Predictions of a model fitted to DFT for possibly hypothetical materials

1. TiW(100) [bcc (100)] deposited on CaF2(110): ML-r²SCAN+rVV10 shortest nearest-neighbour distance across the interface 2.1 Å
2. Ag(110) deposited on NiSi(001): ML-r²SCAN+rVV10 shortest nearest-neighbour distance across the interface 2.4 Å
3. RbLaO2(0001) deposited on LiZn(100): ML-r²SCAN+rVV10 shortest nearest-neighbour distance across the interface 3.6 Å
4. WS2(0001) deposited on Ba2HfS4(001): ML-r²SCAN+rVV10 shortest nearest-neighbour distance across the interface 3.3 Å
5. Mo(100) deposited on Zr5Al3C(0001): ML-r²SCAN+rVV10 shortest nearest-neighbour distance across the interface 2.5 Å
6. Pt5Se4(10-2) deposited on cubic GaN(110): ML-r²SCAN+rVV10 shortest nearest-neighbour distance across the interface 2.1 Å
7. AlB2(0001) deposited on monoclinic HfO2(10-1), fit 4: ML-r²SCAN+rVV10 shortest nearest-neighbour distance across the interface 1.7 Å
8. Ba3V2O8(01-12) deposited on Ga2AsP(100) [zincblende (110)]: ML-r²SCAN+rVV10 shortest nearest-neighbour distance across the interface 2.0 Å
9. RbCaF3(100) deposited on HfSe3(001): ML-r²SCAN+rVV10 shortest nearest-neighbour distance across the interface 3.3 Å
10. ZnSiAs2(100) deposited on SnTe(110): ML-r²SCAN+rVV10 shortest nearest-neighbour distance across the interface 2.6 Å
11. MgGeAs2(110) deposited on KAlF4(001): ML-r²SCAN+rVV10 shortest nearest-neighbour distance across the interface 3.3 Å
12. Pt2B(0001) deposited on Ba3As2O8(0001): ML-r²SCAN+rVV10 shortest nearest-neighbour distance across the interface 2.7 Å
13. KF(100) deposited on Sc2O2S(0001): ML-r²SCAN+rVV10 shortest nearest-neighbour distance across the interface 2.1 Å
14. hexagonal NbN(10-11) deposited on Ba3P4(010): ML-r²SCAN+rVV10 shortest nearest-neighbour distance across the interface 2.4 Å
15. Zr3Te(110) deposited on Ni4Sb2O(001) [I4/mmm]: ML-r²SCAN+rVV10 shortest nearest-neighbour distance across the interface 2.4 Å
16. Pna21 MgSiN2(010) on P42/mnm MgF2(100): ML-r²SCAN+rVV10 shortest nearest-neighbour distance across the interface 1.7 Å
17. P63/mmc Ti2InN(0001) on Fm-3m Li2O(111), fit 2: ML-r²SCAN+rVV10 shortest nearest-neighbour distance across the interface 2.7 Å
18. Sr3Sn2O7(100) deposited on AlAs(100): ML-r²SCAN+rVV10 shortest nearest-neighbour distance across the interface 1.8 Å
19. Fm-3m SrO(100) on I41/amd TiO2(101): ML-r²SCAN+rVV10 shortest nearest-neighbour distance across the interface 2.2 Å
20. MoP(10-11) deposited on Sr4P2O(001): ML-r²SCAN+rVV10 shortest nearest-neighbour distance across the interface 2.5 Å
21. LuN(100) deposited on ZnSnSb2(110): ML-r²SCAN+rVV10 shortest nearest-neighbour distance across the interface 2.1 Å
22. BiI3(01-12) deposited on B6O(0001), fit 3: ML-r²SCAN+rVV10 shortest nearest-neighbour distance across the interface 2.2 Å
23. I-4 Ni3P(110) on P63/mmc MnTe(10-12), fit 2: ML-r²SCAN+rVV10 shortest nearest-neighbour distance across the interface 2.5 Å
24. Pt3Te4(0001) deposited on MgI2(0001): ML-r²SCAN+rVV10 shortest nearest-neighbour distance across the interface 3.9 Å
25. C2/m Nb2Se(001) on I4/mmm Ba2HfS4(110): ML-r²SCAN+rVV10 shortest nearest-neighbour distance across the interface 2.5 Å
26. BeO(10-10) deposited on Co2FeAl(111), fit 2: ML-r²SCAN+rVV10 shortest nearest-neighbour distance across the interface 1.9 Å
27. hexagonal MoS2(0001) deposited on monoclinic Ga2O3(100): ML-r²SCAN+rVV10 shortest nearest-neighbour distance across the interface 3.1 Å
28. ZnO(10-10) deposited on K2MgH4(001), fit 2: ML-r²SCAN+rVV10 shortest nearest-neighbour distance across the interface 1.7 Å
29. LaRh(010) deposited on Cu(110), fit 4: ML-r²SCAN+rVV10 shortest nearest-neighbour distance across the interface 2.5 Å
30. KTaO3(110) deposited on BeO(11-20), fit 2: ML-r²SCAN+rVV10 shortest nearest-neighbour distance across the interface 1.6 Å
31. ThTe(110) deposited on BaSrTi2O6(110) [perovskite (100)]: ML-r²SCAN+rVV10 shortest nearest-neighbour distance across the interface 2.3 Å
32. RuB2(100) deposited on GaAs(110): ML-r²SCAN+rVV10 shortest nearest-neighbour distance across the interface 2.1 Å